Estimates for ideal, clean interfaces

Q: What does surrogate r2SCAN+rVV10 give for a TiAlN2(110) (P4/mmm) [rock salt (100)]/Co2AlSi2(01-11) (P-3m1) stack?
A: The ideal work of separation (W_sep) is 1.6 J m⁻².

Task: estimate the surrogate r2SCAN+rVV10 result for a Cd(0001) (P63/mmc)/ZnS(111)A (F-43m) stack (remark: this method failed a lab check: work of separation).
Answer: ideal work of separation (W_sep) 0.7 J m⁻²

Q: What does surrogate r2SCAN+rVV10 give for a MgAg(100) (Pm-3m)/MnF2(100) (P42/mnm) stack (remark: this method failed a lab check: work of separation)?
A: The ideal work of separation (W_sep) is 1.5 J m⁻².

Q: What does surrogate r2SCAN+rVV10 give for a Cr3C(010) (Pnma)/TaNi2(001) (I4/mmm) stack?
A: The ideal work of separation (W_sep) is 5.3 J m⁻².

Task: estimate the surrogate r2SCAN+rVV10 result for an AlF3(0001) (R-3c)/Na2S(111) (Fm-3m) stack.
Answer: ideal work of separation (W_sep) 0.5 J m⁻²

Task: estimate the surrogate r2SCAN+rVV10 result for a BaCu2O2(100) (I41/amd)/TlAgTe(101) (Pnma) stack.
Answer: ideal work of separation (W_sep) 0.8 J m⁻²

Task: estimate the surrogate r2SCAN+rVV10 result for a SrNb4O6(001) (P4/mmm)/NaH(100) (Fm-3m) stack (remark: this method failed a lab check: work of separation).
Answer: ideal work of separation (W_sep) 1.1 J m⁻²

Task: estimate the surrogate r2SCAN+rVV10 result for a Rb2O(111) (Fm-3m)/InSe(0001) (P63/mmc) stack.
Answer: ideal work of separation (W_sep) 0.3 J m⁻²

Task: estimate the surrogate r2SCAN+rVV10 result for P63/mmc Os(0001) on Immm CsS(011) (remark: this method failed a lab check: work of separation).
Answer: ideal work of separation (W_sep) 0.5 J m⁻²

Task: estimate the surrogate r2SCAN+rVV10 result for Pnnm RuAs2(001) on F-43m GaP(110).
Answer: ideal work of separation (W_sep) 1.7 J m⁻²

Task: estimate the surrogate r2SCAN+rVV10 result for a La(0001) (P63/mmc)/HfSi(001) (Pnma) stack.
Answer: ideal work of separation (W_sep) 2.5 J m⁻²

Q: What does surrogate r2SCAN+rVV10 give for a ZrB12(100) (Fm-3m)/GeF2(100) (P212121) stack (remark: this method failed a lab check: work of separation)?
A: The ideal work of separation (W_sep) is 1.1 J m⁻².

Q: What does surrogate r2SCAN+rVV10 give for a Cr3C2(100) (Pnma)/Sr2Nb2O7(010) (Cmc21) stack (remark: this method failed a lab check: work of separation)?
A: The ideal work of separation (W_sep) is 1.9 J m⁻².

Q: What does surrogate r2SCAN+rVV10 give for Pnma Sb2Se3(100) on P63/mmc LaSeF(10-12)?
A: The ideal work of separation (W_sep) is 0.4 J m⁻².

Q: What does surrogate r2SCAN+rVV10 give for a CoAl(111) (Pm-3m)/YSi2(11-20) (P6/mmm) stack?
A: The ideal work of separation (W_sep) is 4.1 J m⁻².

Q: What does surrogate r2SCAN+rVV10 give for a W(111) (Im-3m)/HfTe2(0001) (P-3m1) stack?
A: The ideal work of separation (W_sep) is 1.5 J m⁻².

Q: What does surrogate r2SCAN+rVV10 give for a RuB2(100) (Pmmn)/Sb2TeSe2(0001) (R3m) stack (remark: this method failed a lab check: work of separation)?
A: The ideal work of separation (W_sep) is 0.8 J m⁻².

Task: estimate the surrogate r2SCAN+rVV10 result for a SrZn2P2(10-11) (P-3m1)/MgI2(01-11) (P-3m1) stack.
Answer: ideal work of separation (W_sep) 0.5 J m⁻²

Task: estimate the surrogate r2SCAN+rVV10 result for Pt3Sn(111) on Si-ended Mo3Si(110) (A15 structure) (remark: this method has passed no lab check, and failed one on pairs that react).
Answer: separation work 3.3 J m⁻²

Q: What does surrogate r2SCAN+rVV10 give for an YN(100) (Fm-3m)/ZnSb(100) (Pbca) stack?
A: The ideal work of separation (W_sep) is 0.6 J m⁻².

Task: estimate the surrogate r2SCAN+rVV10 result for a Ni2Si(101) (Pnma)/Cu(100) (Fm-3m) stack.
Answer: ideal work of separation (W_sep) 3.6 J m⁻²

Task: estimate the surrogate r2SCAN+rVV10 result for R-3m PdCoO2(0001) on I-42d AgGaS2(101) (remark: this method failed a lab check: work of separation).
Answer: ideal work of separation (W_sep) 2.5 J m⁻²

Q: What does surrogate r2SCAN+rVV10 give for I4/mcm Pt3Ge(112) on F-43m AlAs(110) (remark: this method failed a lab check: work of separation)?
A: The ideal work of separation (W_sep) is 2 J m⁻².

Q: What does surrogate r2SCAN+rVV10 give for Pm-3m LaMg(110) on Fm-3m Na2O(111) (remark: this method failed a lab check: work of separation)?
A: The ideal work of separation (W_sep) is 0.8 J m⁻².

Q: What does surrogate r2SCAN+rVV10 give for Fm-3m Rb2O(111) on Cmcm SnSe(010)?
A: The ideal work of separation (W_sep) is 0.3 J m⁻².

Task: estimate the surrogate r2SCAN+rVV10 result for a CaAg(001) (Cmcm)/MoO2(100) (P42/mnm) stack.
Answer: ideal work of separation (W_sep) 1.8 J m⁻²

Task: estimate the surrogate r2SCAN+rVV10 result for a Ba2CaWO6(112) (I4/m)/SrHCl(001) (P4/nmm) stack.
Answer: ideal work of separation (W_sep) 0.7 J m⁻²

Task: estimate the surrogate r2SCAN+rVV10 result for a VTc(110) (Pm-3m)/Hf(10-11) (P63/mmc) stack.
Answer: ideal work of separation (W_sep) 4.6 J m⁻²

Task: estimate the surrogate r2SCAN+rVV10 result for Pm-3m CsPbF3(110) on P63/mmc YSF(0001).
Answer: ideal work of separation (W_sep) 0.8 J m⁻²

Q: What does surrogate r2SCAN+rVV10 give for Im-3m Na(110) on R-3m CuAlO2(01-12) (remark: this method failed a lab check: work of separation)?
A: The ideal work of separation (W_sep) is 0.7 J m⁻².

Q: What does surrogate r2SCAN+rVV10 give for a MnPt(101) (P4/mmm)/Mg2PN3(100) (Cmc21) stack (remark: this method failed a lab check: work of separation)?
A: The ideal work of separation (W_sep) is 1.5 J m⁻².

Task: estimate the surrogate r2SCAN+rVV10 result for P63/mmc Ti2InN(0001) on C2/m Nb6C5(110).
Answer: ideal work of separation (W_sep) 4.3 J m⁻²